Estimates from a network trained on simulations for known or invented materials (not simulated directly).

- amorphous 36.9HfO₂-35.7ZrO₂-16.6Bi₂O₃-10.8Ta₂O₅ (mol%): ML-r²SCAN (remark: a learned potential made the glass) static dielectric constant ε0 23
- amorphous In66Al21Zn9Ga4 oxide: ML-r²SCAN (remark: a learned potential made the glass) static dielectric constant ε0 14
- amorphous Al39Si36Ni25 oxide: ML-r²SCAN (remark: a learned potential made the glass) static dielectric constant ε0 6.9
- amorphous Ga49Sn27In24 oxide: ML-r²SCAN (remark: a learned potential made the glass) static dielectric constant ε0 14
- amorphous 34.2Ta₂O₅-33.6HfO₂-32.2ZrO₂ (mol%): ML-r²SCAN (remark: a learned potential made the glass) static dielectric constant ε0 20
- amorphous P34Sb16S32Se18: ML-r²SCAN (remark: a learned potential made the glass) static dielectric constant ε0 14
- amorphous Ga77Si23 oxide: ML-r²SCAN (remark: a learned potential made the glass) static dielectric constant ε0 9
- amorphous 75.6SiO₂-20.7SnO₂-3.6B₂O₃ (mol%): ML-r²SCAN (remark: a learned potential made the glass) static dielectric constant ε0 5.1
- amorphous 35GeO₂-34ZrO₂-31BaO (mol%): ML-r²SCAN (remark: a learned potential made the glass) static dielectric constant ε0 14
- amorphous Ge₂₂Si₆₇Ga₁₁: ML-r²SCAN (remark: a learned potential made the glass) static dielectric constant ε0 17
- amorphous Zn₀.₆₈Si₀.₃₂O₀.₁₉₉N₀.₇₄₈: ML-r²SCAN (remark: a learned potential made the glass) static dielectric constant ε0 12
- amorphous 44TiO₂-29SrO-27SiO₂ (mol%): ML-r²SCAN (remark: a learned potential made the glass) static dielectric constant ε0 14
- amorphous 35.3Nb₂O₅-44.1HfO₂-11.8La₂O₃-8.8TiO₂ (mol%): ML-r²SCAN (remark: a learned potential made the glass) static dielectric constant ε0 22
- amorphous Si₀.₅₇Al₀.₁₉Y₀.₁₇Zr₀.₀₇O₁.₁₀₈N₀.₄₇₅: ML-r²SCAN (remark: a learned potential made the glass) static dielectric constant ε0 10
- amorphous 89.2HfO₂-8.2SiO₂-2.6B₂O₃ (mol%): ML-r²SCAN (remark: a learned potential made the glass) static dielectric constant ε0 17
- amorphous 79.1SnO₂-13Ga₂O₃-7.9ZnO (mol%): ML-r²SCAN (remark: a learned potential made the glass) static dielectric constant ε0 14